Estimates from a network trained on simulations for materials that may not exist (not first-principles results):

ML-r2SCAN+rVV10 with HSE06 band edges run on Sb4P6Se18 (space group #14), O_{Se} center, defect formation energy minimized over growth conditions (remark: further charges may be stable) finished: defect formation energy at mid-gap = 0.5 eV
ML-r2SCAN+rVV10 with HSE06 band edges run on Hf3ZrS8 (space group R-3m), Co on Hf's site, in the growth that favours it most (remark: further charges may be stable) finished: defect formation energy at mid-gap = 1.7 eV